Surrogate-model predictions

* SiC (P63mc), Ni hopping via vacancies, 4H, on C's site, paired with a vacancy of C, charge 0: ML-r2SCAN migration enthalpy 4.18 eV
* 2H-WSe2 (P63/mmc), single Mg atom replacing W and a single Ga atom replacing W on neighbouring sites: ML-predicted HSE06 pair binding energy (Ga_W(-1) + Mg_W(-1) → Ga_W–Mg_W(-2)) 0.43 eV
* anatase TiO2, F_i [+1]: estimated r2SCAN hopping barrier for long-range diffusion 1.55 eV
* wurtzite GaN, complex of zinc on the gallium site and an extra, interstitial iron atom: surrogate HSE06 binding energy (positive if they attract) (Zn_Ga(-1) + Fe_i(+1) → Zn_Ga–Fe_i(0)) 0.87 eV
* GeO2, +4 state of the Mo interstitial, rutile: surrogate HSE06 diffusion barrier 1.86 eV
* B3 AlAs, interstitial N atom and interstitial N on neighbouring sites: surrogate HSE06 (remark: shallow levels aren't counted) transition level above valence band (0/-2) 1.79 eV
* θ-Al2O3, C_O substitution paired with substitutional Cu on the Al sublattice: estimated HSE06 (remark: shallow levels aren't counted) transition level above valence band (-3/-4) 5.61 eV
* rhombohedral LaAlO3 (R-3c), substitutional Br on the O sublattice next to a Cr atom at an interstitial site: ML-estimated HSE06 binding energy (positive if they attract) (between neutral defects) 0.8 eV
* hexagonal La2O3, Ni interstitial beside Mo at a La site: estimated HSE06 binding energy (positive if they attract) (Mo_La(+1) + Ni_i(0) → Mo_La–Ni_i(+1)) 0.77 eV
* MgO (Fm-3m), magnesium substituting for oxygen beside substitutional aluminum on the magnesium sublattice: surrogate HSE06 (remark: shallow levels aren't counted) thermodynamic charge transition level (+1/0) from the valence band 4.16 eV
* MoS2, interstitial Nb atom carrying total charge +2, bulk 2H: ML-predicted HSE06 rate-limiting migration barrier 1.67 eV
* CdTe (F-43m), C atom at an interstitial site [-2], zinc-blende: ML-estimated r2SCAN migration barrier 0.87 eV
* β-Ga2O3 (C2/m), single Li interstitial and the Ga_i defect side by side: surrogate HSE06 complex binding energy for total charge +4 -0.84 eV
* m-HfO2, C on Hf's site next to Re on Hf's site: ML-estimated HSE06 binding energy for all-neutral constituents 0.65 eV
* monoclinic ZrO2, K on Zr's site next to Ni on Zr's site: surrogate HSE06 (remark: shallow levels aren't counted) transition level above valence band (0/-1) 1.09 eV
* diamond, single O atom replacing C immediately neighbouring Se occupying one C site: ML-estimated HSE06 (remark: shallow levels aren't counted) (0/-1) level measured from the valence band maximum 4.15 eV